amorphous lanthanum tantalum strontium oxide (Ta/(La+Ta+Sr) = 0.37, Sr/(La+Ta+Sr) = 0.03) by ML-r2SCAN (remark: a learned potential made the glass) => energy of formation -3.33 eV atom⁻¹
amorphous Si52Ti40Mg8 oxynitride with 34% N by ML-r2SCAN (remark: a learned potential made the glass) => energy of formation -2.26 eV atom⁻¹